- amorphous Hf₁₇.₇Si₁₁.₆Al₄.₈O₆₅.₉: ML-r2SCAN+rVV10 (remark: a learned potential made the glass) formation energy -3.37 eV/atom
- amorphous SbTeSe (atomic ratio Sb:Te:Se = 39:12:49): ML-r2SCAN+rVV10 (remark: a learned potential made the glass) formation energy -0.15 eV/atom